These calculated values have been blurred a little, so none is exact

We ran approximate HSE06 on interstitial H next to interstitial H in monoclinic ZrO2 and found that its transition level above valence band (+2/0) is 3.84 eV.
When Mg on Si's site in α-quartz SiO2 is calculated with approximate HSE06 (remark: the host may rearrange around Mg_Si(+1); a lower state of Mg_Si(+1) may be missing; the host may rearrange around Mg_Si(0)), the thermodynamic charge transition level (+1/0) from the valence band is 1.59 eV.